compound, symmetry, method, V/N [Å³/atom]
HfAl2, I4/mcm, ML-r2SCAN, 18
Ho2CrRu2S4O8, Cm, ML-r2SCAN+rVV10, 14